ML estimates for known or invented materials (not first-principles results)

1. Na4YNbO6 (C2), (11-1) surface, from the bulk band edges: ML-HSE06 electron affinity 0.4 eV
2. LaLuSc3Se6 (P4mm): ML-r2SCAN absorption of a small sphere in water (700 to 1350 nm) 20 μm²/μm³
3. Sr3Mn2WO9 (P-3m1): ML-r²SCAN+U wavelength (dip in reflectance) 519 nm
4. MgIn2Co (P-1): ML-r2SCAN reflectance (dip in reflectance) 58 %
5. Ta5Cd2Ga3O19 (P-1): ML-HSE06 reflectance below the gap 0.13
6. Ge10H13IO2 (P21): ML-r²SCAN+rVV10 shifted to the HSE06 gap onset of direct absorption at 1 per μm 3.1 eV
7. PoSe2 (R-3m): ML-HSE06 birefringence 1.24
8. CoS (P42/n): ML-r2SCAN longitudinal sound speed 3.6 km/s
9. C2H10Cl2N2 (P42/nmc): ML-r²SCAN+rVV10 density 1.5 g/cm³
10. SrCuSn3 (Cmcm): ML-r2SCAN universal anisotropy index 0.5
11. GdNiNb (F-43m): ML-r2SCAN zero point energy 26 meV/atom
12. EuPaO4 (R-3m): ML-PBE0 lead of parallel spins over the best other order 0 meV per magnetic atom
13. Si4Pd2Au (I-42d): ML-r2SCAN absorption of a small sphere in water (400 to 700 nm) 13 μm²/μm³
14. Ti2ZnRh9 (P4/mmm): ML-r2SCAN lowest plasma frequency 4.4 eV
15. CuCd2AlTe4 (I-42m): ML-HSEsol, of the electrons alone, at long wavelengths refractive index 2.7
16. BaMnF4 (Ia-3d): ML-r2SCAN vibrational free energy (298 K) -12 meV/atom